At the ML-r2SCAN level, monoclinic Tl₂Mo₂O₇ (space group P2₁/c) shows a bulk modulus of 33.4 GPa.
According to ML-r2SCAN, Ca3NiPd6Pt2 (space group R-3m) has a shear modulus of 50 GPa.
At the ML-HSE06 level, Ni2W3Se8 (space group P63mc) shows an estimated band gap of 1.05 eV.
At the ML-r²SCAN+rVV10 level, Ga₂Te₅ in bilayer form (remark: this method failed a lab check) shows a work of separation of 0.280 J/m².
At the ML-HSE06 level, triclinic Sr₇Sn₄Au₆Se₂S₁₅ (space group P-1) shows an estimated band gap of 2.35 eV.
According to ML-r²SCAN+rVV10, cobaltite (cobalt arsenide sulfide) (temperature: 300) has a mean lattice thermal conductivity with one isotope of each element at 300 K by the Boltzmann equation in r2SCAN of 31.9 W/(m K).
According to ML-r²SCAN+rVV10, BiCl4 (space group C2/m) has an estimated band gap of 2.42 eV.
At the ML-r²SCAN+rVV10 with HSE06 band edges level, monolayer MoSSe (S side down) on Ru(10-11) (remark: this method failed a lab check) shows an electron barrier of 0.74 eV.